Pd$_{2}$RhSb (space group P4/mmm, no. 123) / ML-DFT-r2SCAN / cohesive energy per atom 4.4 eV/atom
GeMn$_{3}$Sc$_{2}$ (space group R$\bar{3}$m, no. 166) / ML-DFT-r2SCAN / cohesive energy per atom 3.9 eV/atom
Ta$_{2}$Te$_{3}$ (space group P2$_{1}$/m, no. 11) / ML-DFT-r2SCAN / cohesive energy per atom 4.9 eV/atom
technetium trioxide (TcO$_{3}$) (space group Immm, no. 71) / ML-r2SCAN+rVV10 / cohesive energy per atom 5.2 eV/atom
Pd2Sb3 (space group Fddd) / ML-DFT-r2SCAN / cohesive energy per atom 3.5 eV/atom
Zr4GaC3 (space group P63/mmc) / ML-DFT-r2SCAN / cohesive energy per atom 7.0 eV/atom
La$_{4}$SiTe$_{3}$ (space group Pm$\bar{3}$m, no. 221) / ML-r2SCAN+rVV10 / cohesive energy per atom 5.3 eV/atom
SbSe$_{2}$ (space group C2/m, no. 12) / ML-DFT-r2SCAN / cohesive energy per atom 2.8 eV/atom